Machine-learning estimates for possibly hypothetical materials (not first-principles results).

Compound  Symmetry  Method  ε(0)
CuGa6AsS5  P31m, No. 157  ML-r2SCAN meta-GGA  10.2
Hf2B2O7  P-1, No. 2  ML-HSE06 hybrid DFT  14.4
AgAlSnTe4  I-4, No. 82  ML-r2SCAN and r2SCAN+rVV10  12.1
Ba2O(N3)F  C2/c, No. 15  ML-r2SCAN and r2SCAN+rVV10  9.5
Ba4FeRuO8  Cmmm, No. 65  ML-r2SCAN+U and HSE06  23.7
BaSrZn2F8  I-4, No. 82  ML-r2SCAN meta-GGA  11.6
InAgSe2  P2_1/c, No. 14  ML-r2SCAN and r2SCAN+rVV10  13.2
ZnAgGeSeS2  C2  ML-r2SCAN and r2SCAN+rVV10  10.4